Estimated by a model fitted to DFT

| formula | theory | remark | result |
|---|---|---|---|
| cubic BaZrO$_3$(100) on cubic ZnAl$_2$O$_4$(100) | ML-estimated r2SCAN+rVV10 | - | work of separation (WoS) 2.21 J/m^2 |
| hexagonal Ta$_2$AlC(0001) on cubic CdF$_2$(111) | ML-estimated r2SCAN+rVV10 | this method failed a lab check: work of separation | work of separation (WoS) 2.08 J/m^2 |
| rhombohedral Bi$_4$Se$_3$(0001) on hexagonal VP(10$\bar{1}$0) | ML-estimated r2SCAN+rVV10 | - | work of separation (WoS) 0.66 J/m^2 |
| tetragonal ZrS(001) on cubic ThN(100) | ML-estimated r2SCAN+rVV10 | - | work of separation (WoS) 1.72 J/m^2 |
| hcp Os(10$\bar{1}$1) on orthorhombic TlI(010) | ML-estimated r2SCAN+rVV10 | this method failed a lab check: work of separation | work of separation (WoS) 1.12 J/m^2 |
| NaCl-type NdTe(100) on trirutile MgTa$_2$O$_6$(100) | ML-estimated r2SCAN+rVV10 | this method failed a lab check: work of separation | work of separation (WoS) 1.22 J/m^2 |
| cubic LaPb$_3$(111) on tetragonal LuVO$_4$(100) | ML-estimated r2SCAN+rVV10 | this method failed a lab check: work of separation | work of separation (WoS) 0.93 J/m^2 |
| P42/mnm IrO2(100) on P63/mmc Ta2AlC(0001) | ML-estimated r2SCAN+rVV10 | - | work of separation (WoS) 5.62 J/m^2 |
| Cu(001) on a spinel-type ZnAl$_2$O$_4$(001) substrate | ML-estimated r2SCAN+rVV10 | this method failed a lab check: a work of adhesion's change between two substrates | interfacial cleavage energy 0.99 J/m^2 |
| Cmcm TlI(010) on Pbcm CaNb2O4(011) | ML-estimated r2SCAN+rVV10 | - | work of separation (WoS) 0.81 J/m^2 |
| CuPd(110) on Bi2O3(010) (bismite structure) | ML-estimated r2SCAN+rVV10 | this method failed a lab check: a work of adhesion's change between two substrates | interfacial cleavage energy 0.91 J/m^2 |
| tetragonal TiGa$_3$(112) on scheelite-type CaZnF$_4$(001) | ML-estimated r2SCAN+rVV10 | this method failed a lab check: work of separation | work of separation (WoS) 0.88 J/m^2 |
| tetragonal ScVO$_4$(100) on tetragonal BaS$_3$(100) | ML-estimated r2SCAN+rVV10 | - | work of separation (WoS) 0.52 J/m^2 |
| orthorhombic FeAl$_3$Si$_2$(001) on TaN(10$\bar{1}$0) [P$\bar{6}$m2] | ML-estimated r2SCAN+rVV10 | - | work of separation (WoS) 2.87 J/m^2 |
| P63/mmc YCuO2(10-10) on I4/mmm Th2N2Te(101) | ML-estimated r2SCAN+rVV10 | - | work of separation (WoS) 0.97 J/m^2 |
| Sc(0001) on V2C(111) (ζ-Fe2N structure) | ML-estimated r2SCAN+rVV10 | this method has passed no lab check, and failed one on pairs that react | interfacial cleavage energy 3.6 J/m^2 |
| pyroxene-type BiGaO$_3$(001) on B1 KI(110) | ML-estimated r2SCAN+rVV10 | - | work of separation (WoS) 0.39 J/m^2 |
| tetragonal TaAs(001) on pyrochlore Gd$_2$Ti$_2$O$_7$(110) | ML-estimated r2SCAN+rVV10 | this method failed a lab check: work of separation | work of separation (WoS) 1.3 J/m^2 |
| CaCu5-type ThIr$_5$(10$\bar{1}$0) on tetragonal Ba$_2$Nb$_5$O$_9$(001) | ML-estimated r2SCAN+rVV10 | - | work of separation (WoS) 2.3 J/m^2 |
| L12 NbRh$_3$(111) on bct Pa(110) | ML-estimated r2SCAN+rVV10 | - | work of separation (WoS) 4.96 J/m^2 |
| Cmcm ZrSi2(001) on Fm-3m Pt(110) | ML-estimated r2SCAN+rVV10 | - | work of separation (WoS) 4.76 J/m^2 |
| TaN(10$\bar{1}$1) [P$\bar{6}$2m] on tetragonal Hf$_2$Ge(211) | ML-estimated r2SCAN+rVV10 | - | work of separation (WoS) 3.83 J/m^2 |
| C15 MgCu$_2$(111) on wurtzite CuI(0001)B | ML-estimated r2SCAN+rVV10 | this method failed a lab check: work of separation | work of separation (WoS) 0.89 J/m^2 |
| cubic ZrIr$_3$(110) on mullite-type Bi$_2$Al$_4$O$_9$(100) | ML-estimated r2SCAN+rVV10 | this method failed a lab check: work of separation | work of separation (WoS) 2.07 J/m^2 |